ZnPd4Mg2Sb [R-3m, #166] / ML-DFT-r2SCAN / estimated band gap Eg 0.00 eV
RuP3O9 [P-1] / ML-DFT-r2SCAN / electronic contribution to the dielectric constant 3.04